Predictions of a model fitted to DFT for possibly hypothetical materials:

## Ba3CoScO6 (space group #167)
ML-r2SCAN+U results
hole effective mass m_h*: 5.0 m0

## Mg2TiIr5Co2 (space group #127), neutral V(Ir) center, Ir-rich
ML-r²SCAN results
ΔE_f: 1.39 eV

## YScInN3 (space group #42)
ML-HSE06 results
ε_∞: 7.22

## AuPb2 on F-terminated diamond(001)
ML-r²SCAN results
specific interfacial energy: -3.50 J m⁻²